Na2Sn4TeCl8 (P-1)
functional: ML-HSEsol
estimated Eg: 2.60 eV

BiAlRhO₆ (P3̄1c, trigonal)
functional: ML-HSE06
estimated Eg: 0.10 eV

Pb6TeO6F6 (R-3)
functional: ML-HSE06
estimated Eg: 4.16 eV

CaFePN (P4/nmm)
functional: ML-HSE06
estimated Eg: 0.00 eV

HgGaAlSe₄ (P4/nbm, tetragonal)
functional: ML-HSE06
estimated Eg: 2.02 eV

Ag₆Mo₁₀O₃₃ (P1̄, triclinic)
functional: ML-HSE06
estimated Eg: 2.95 eV

FrRb(O₂)₂ (C2/m, monoclinic)
functional: ML-HSE06
estimated Eg: 1.60 eV

Cs₂CdSnTe₄ (I4̄2m, tetragonal)
functional: ML-HSE06
estimated Eg: 1.63 eV